Formula	Space group	Theory	Bulk elastic modulus [GPa]
GeTiO4	P21	ML-r2SCAN	211
W3NiRh4	I4/mmm	ML-r2SCAN	304